Estimates, from a fitted model

For each compound: ML-estimated Young's modulus [GPa]; ML-estimated volume per atom V₀ [Å³ per atom]
CeEu3Ru2O9 (P63/mmc): 160 13.09
Rh₆NSiC₄: 250 11.17
CsGa0.2In4.8S6: 39 27.2
Ta₀.₅₄Fe₀.₃₇Al₀.₀₅₄In₀.₀₃₆: 250 15.15
P₂IrS: 220 16.10
Pt0.09Rh0.91: 330 13.93
GaTa₄C₃: 340 12.55
rhombohedral GeAu₅ (R32): 56 16.99